Estimates, from a fitted model

For each compound: ML-estimated fundamental gap [eV]; ML-estimated high-frequency relative permittivity
Ti0.97Mg0.03O2 = 3.21 6.0
GeSe1.6Te0.4 = 1.60 7.3
La<sub>0.46</sub>Ti<sub>1.54</sub>N<sub>0.66</sub>O<sub>2.28</sub> = 0.67 8
Cl<sub>6</sub>Rb<sub>2</sub>S = 2.57 3.8
Lu<sub>1.95</sub>B<sub>0.05</sub>CdS<sub>4</sub> = 2.54 5.4
Cu<sub>2</sub>ZnSn<sub>0.15</sub>Ge<sub>0.85</sub>S<sub>4</sub> = 2.01 7.0
Sn<sub>0.8</sub>Pt<sub>0.2</sub>O<sub>2</sub> = 2.81 4.5
Mg<sub>0.5</sub>Mn<sub>0.5</sub>SiN<sub>2</sub> = 3.76 4.5
BiCs<sub>2</sub>KO<sub>6</sub> = 2.30 3.1
CeTiNbO6 = 2.31 4.8
La<sub>0.8</sub>MnBi<sub>0.2</sub>PO = 0.58 10
CdEuSiS<sub>4</sub> = 2.64 5.0
Gd<sub>3</sub>SiAgS<sub>7</sub> = 2.62 6.5
Cs<sub>3</sub>Sb<sub>2</sub>Br<sub>2.92</sub>I<sub>6.08</sub> = 2.08 5.3
GaTbO<sub>3</sub> = 5.03 3.9
CoVNd<sub>2</sub>O<sub>6</sub> = 0.57 5.5
La<sub>0.75</sub>Er<sub>0.25</sub>TlTe<sub>2</sub> = 1.12 9
BaAl<sub>0.6</sub>Sc<sub>1.4</sub>GeSe<sub>6</sub> = 1.83 6.5
Zn<sub>3</sub>Ba<sub>6</sub>CN<sub>7</sub> = 1.62 5.7
TlLu<sub>4</sub>CeS<sub>8</sub> = 1.73 6.0
ZrNI<sub>0.98</sub>Br<sub>0.02</sub> = 2.14 6.2
TbSb2RhO8 = 2.28 4.6
HgK<sub>2</sub>S<sub>2</sub> (space group #14) = 2.84 3.9
Nd<sub>3</sub>MoCl<sub>3</sub>O<sub>6</sub> (space group #176) = 3.13 4.4
CsBa<sub>1.4</sub>Sr<sub>0.6</sub>Ta<sub>3</sub>O<sub>10</sub> = 3.70 4.0
Cd<sub>2</sub>MgS<sub>3</sub> (space group #62) = 3.18 4.6
PdNb<sub>2</sub>S<sub>4</sub>Se<sub>1.8</sub>O<sub>0.2</sub> = 0.80 15
Ni<sub>2</sub>Y<sub>3</sub>Li<sub>3</sub>Cs<sub>6</sub>Br<sub>22</sub> = 3.11 3.1
InKSi<sub>2</sub>O<sub>6</sub> = 5.25 2.7
CsTaMoO6 = 3.25 4.0
Se<sub>0.66</sub>As<sub>0.34</sub> = 1.70 9
ZnV0.98Ti0.02O2 = 1.80 4.8